Estimates for ideal, clean interfaces

ML-predicted r2SCAN+rVV10 run on P21/c MoO2(100) on top of Fm-3m Ni(111) finished: work of separation = 2 J/m²
ML-predicted r2SCAN+rVV10 run on Pnma Cr3C(010) on top of P-31m CaSb2O6(10-11) (remark: this method failed a lab check: work of separation) finished: work of separation = 3.58 J/m²